Estimated by a model fitted to DFT

estimated r²SCAN+rVV10 run on NiSi(011) on a ferroelectric orthorhombic HfO₂(100) substrate (remark: this method failed a lab check: work of separation) finished: work of separation = 1.53 J/m²
estimated r²SCAN+rVV10 run on NiSi₂(110) on a Cs₂O(101̄4) substrate (remark: this method failed a lab check: work of separation) finished: work of separation = 0.62 J/m²
estimated r²SCAN+rVV10 run on Y₅Si₃(101̄0) on a hexagonal NbN(101̄2) substrate finished: work of separation = 3.7 J/m²
estimated r²SCAN+rVV10 run on P63/mmc MoSe2(0001) on P63mc ZnS(10-10) finished: work of separation = 0.25 J/m²
estimated r²SCAN+rVV10 run on AuSn(0001) on a Bi₂Te₃(0001) substrate (remark: this method failed a lab check: work of separation) finished: work of separation = 0.81 J/m²
estimated r²SCAN+rVV10 run on TaIrTe₄(001) on a ZnSe(110) substrate (remark: this method failed a lab check: work of separation) finished: work of separation = 0.24 J/m²
estimated r²SCAN+rVV10 run on Ta₂Se(001) on an Al(111) substrate finished: work of separation = 0.57 J/m²
estimated r²SCAN+rVV10 run on Sn(110) on a B(112̄0) substrate (remark: this method failed a lab check: work of separation) finished: work of separation = 2.31 J/m²
estimated r²SCAN+rVV10 run on Sb₂S₃(100) on a K₂SiF₆(110) substrate finished: work of separation = 0.17 J/m²
estimated r²SCAN+rVV10 run on ZrSi₂(010) on a KI(100) substrate (remark: this method failed a lab check: work of separation) finished: work of separation = 0.54 J/m²
estimated r²SCAN+rVV10 run on NbPd₃(112) on an YAlO₃(001) substrate (remark: this method failed a lab check: work of separation) finished: work of separation = 2.13 J/m²
estimated r²SCAN+rVV10 run on YbIn(100) on a LaNi₂(100) substrate finished: work of separation = 2.74 J/m²
estimated r²SCAN+rVV10 run on Co₂B(101) on a Cu₂S(101) substrate (remark: this method failed a lab check: work of separation) finished: work of separation = 2.52 J/m²
estimated r²SCAN+rVV10 run on AlB2-type YSi₂(101̄0) on a BaWO₄(001) substrate (remark: this method failed a lab check: work of separation) finished: work of separation = 0.53 J/m²
estimated r²SCAN+rVV10 run on Fm-3m LaH2(110) on P4mm PbTiO3(100) (remark: this method failed a lab check: work of separation) finished: work of separation = 2.1 J/m²
estimated r²SCAN+rVV10 run on Pm-3m ScRh3(100) on I-4 Cu2ZnGeTe4(001) (remark: this method failed a lab check: work of separation) finished: work of separation = 3.03 J/m²